| Formula | Symmetry | System | Functional | Remark | Result |
|---|---|---|---|---|---|
| Pt2CuGa | No. 59 | pair of Pt_Cu and Cu_Pt antisite defects, charge: 0 | ML-r²SCAN | - | site-exchange energy for two neighboring atoms 0.75 eV |
| La5Sn2Ge2 (131) | No. 64 | - | an ML model of the study of adsorption in HSE06 (starting from r2SCAN's structures) | - | HSE06-calculated hydrogen adsorption energy ΔE_H -0.86 eV |
| SrBN2 | No. 71 | - | ML-r²SCAN | - | estimated band gap 0.69 eV |
| Cu2ZrSeS2 | No. 12 | - | ML-r2SCAN and r2SCAN+rVV10 | - | low-frequency dielectric constant 14.2 |
| Ba2Mn6BeBi4O17 | C2/c | - | ML-r²SCAN | - | bulk modulus B0 97 GPa |
| TcCo2Rh4 (100) | No. 123 | - | ML-r²SCAN | - | surface energy γ 2.50 J/m² |
| junction between YInO3 and LaAl0.5Lu0.5O3 on Sr0.5Pb0.5ZrO3(001) | - | - | an ML model of a dielectric-dependent hybrid + spin-orbit coupling | this method failed a lab check | CBO (LaAl0.5Lu0.5O3 relative to YInO3) 1.82 eV |
| K2SrNp2O7 | No. 139 | - | ML-r²SCAN | - | electron effective mass 4.5 m_e |